Compound & Symmetry & Case & Functional & Result \\
\hline
AgLuS$_2$ & P6$_3$/mmc, no. 194 & at 300 K & ML-r2SCAN+rVV10 & heat-capacity-weighted anharmonic phonon linewidth as a percentage of frequency 3.99 \\
BaNi$_2$P$_4$ & Immm, no. 71 & - & ML-r2SCAN & longitudinal wave speed c$_L$ 5.96 km/s \\